Surrogate-model predictions

[surrogate r²SCAN+rVV10] orthorhombic Ni2Si(101)/hexagonal Cr2AlC(0001) stack: work of separation = 4.76 J m⁻²
[surrogate r²SCAN+rVV10] cubic LuS(100)/cubic MgAl2O4(100) stack (remark: this method failed a lab check: work of separation): work of separation = 1.86 J m⁻²
[surrogate r²SCAN+rVV10] orthorhombic PtO2(110)/cubic YNiBi(100) stack: work of separation = 3.54 J m⁻²
[surrogate r²SCAN+rVV10] tetragonal Mn2Au(110)/tetragonal MgGeP2(001) stack (remark: this method failed a lab check: work of separation): work of separation = 1.88 J m⁻²
[surrogate r²SCAN+rVV10] cubic Rh(100)/rhombohedral Y2C(10-14) stack: work of separation = 3.8 J m⁻²
[surrogate r²SCAN+rVV10] cubic CuAu3(111)/cubic AlAs(110) stack (remark: this method failed a lab check: work of separation): work of separation = 1.47 J m⁻²
[surrogate r²SCAN+rVV10] orthorhombic Ni3B(010)/cubic Pt(110) stack: work of separation = 4.45 J m⁻²
[surrogate r²SCAN+rVV10] cubic Li(100)/hexagonal CoSn(0001) stack: work of separation = 1.99 J m⁻²
[surrogate r²SCAN+rVV10] cubic CsBr(110)/tetragonal Ba2ZnN2(001) stack: work of separation = 0.42 J m⁻²
[surrogate r²SCAN+rVV10] cubic Ag(111)/orthorhombic TlAgTe(001) stack (remark: this method failed a lab check: work of separation): work of separation = 1.14 J m⁻²
[surrogate r²SCAN+rVV10] W2C(111) (ζ-Fe2N structure)–Pt(111) interface (remark: this method has passed no lab check, and failed one on pairs that react): work of separation = 4.32 J m⁻²
[surrogate r²SCAN+rVV10] RhSi(110) (FeSi structure)–Ni(111) interface (remark: this method has passed no lab check, and failed one on pairs that react): work of separation = 3.68 J m⁻²
[surrogate r²SCAN+rVV10] tetragonal GeO2(101)/hexagonal BN(0001) stack: work of separation = 0.38 J m⁻²
[surrogate r²SCAN+rVV10] P63mc MoN(10-10) on Im-3m Ra(100): work of separation = 1.25 J m⁻²
[surrogate r²SCAN+rVV10] cubic Mo(111)/hexagonal HfB2(10-11) stack: work of separation = 3.87 J m⁻²
[surrogate r²SCAN+rVV10] cubic Ba3SnO(100)/cubic ZrRu(111) stack: work of separation = 2.44 J m⁻²